Machine-learning estimates for materials that may not exist (not simulated directly)

Within ML-r2SCAN, Pr2YReRh in P4/mmm is found to have a states at the Fermi level of 0.76 per eV per atom. As2NRuSr in No. 119 was studied in ML-r2SCAN, where its states at the Fermi level equals 0.406 per eV per atom. Co8Cu7Mg13Y7 in No. 139 was studied in ML-r2SCAN, where its states at the Fermi level equals 0.481 per eV per atom. Within ML-r2SCAN, Zr3ScAs in C2/m is found to have a states at the Fermi level of 0.72 per eV per atom. GaTaZn2 in No. 139 was studied in ML-r2SCAN, where its states at the Fermi level equals 0.227 per eV per atom. Within ML-r2SCAN, Hf10O2Pt5Zn3 in No. 14 is found to have a states at the Fermi level of 0.482 per eV per atom. As5Ce2V3 in No. 26 was studied in ML-r2SCAN, where its states at the Fermi level equals 0.479 per eV per atom. Within ML-r2SCAN, Au2La in No. 191 is found to have a states at the Fermi level of 0.684 per eV per atom. Si4Ni5Pd15Rh4 in C2/c was studied in ML-r2SCAN, where its states at the Fermi level equals 0.684 per eV per atom. Within ML-r2SCAN, Ge16Mn16Th7Ti in No. 12 is found to have a states at the Fermi level of 0.479 per eV per atom. Fe3Mn6Rh3Ti8Zr4 in No. 47 was studied in ML-r2SCAN, where its states at the Fermi level equals 0.609 per eV per atom. Within ML-r²SCAN+rVV10, K3PaTm2Se6 in C2/m is found to have a states at the Fermi level of 0.439 per eV per atom.